Estimated by a model fitted to DFT

crystal	space group	case	method	binding energy for EF at the CBM (> 0 is attractive) [eV]
4H-SiC	P63mc	Bi on Si's site next to interstitial C	ML-HSE06	0.34